Estimated by a model fitted to DFT

Task: estimate the estimated HSE result for Y(Hf)–Co(i) in hafnium oxide (HfO2) (space group Pca2_1).
Answer: binding energy (positive if they attract) (Y_Hf(-1) + Co_i(+2) → Y_Hf–Co_i(+1)) 0.52 eV